Machine-learning estimates for possibly hypothetical materials (not simulated directly)

When N on O's site in BaMo3O10 (P21/c) (in the growth that favours it most) is calculated with ML-r2SCAN with HSE06 band edges (remark: further charges may be stable), the defect formation energy ΔHD,q (q = -1, EF = EV) is 6.12 eV.

We ran ML-r2SCAN with HSE06 band edges on the Se_i defect in barium zinc selenide (BaZnSe2) (Pnma) (at the defect's most favorable μ limit) (remark: further charges may be stable) and found that its defect formation energy ΔHD,q (q = -1, EF = EV) is 2.86 eV.

We ran ML-r2SCAN with HSE06 band edges on Al on Si's site in Li2ZnSi (P-43m) (in the growth that favours it most) (remark: further charges may be stable) and found that its defect formation energy ΔHD,q (q = -1, EF = EV) is 0.40 eV.

We ran ML-r2SCAN with HSE06 band edges on the Pt_Sn defect in magnesium tin phosphide (MgSnP2) (P21/c) (at the defect's most favorable μ limit) (remark: further charges may be stable) and found that its defect formation energy ΔHD,q (q = -1, EF = EV) is 4.24 eV.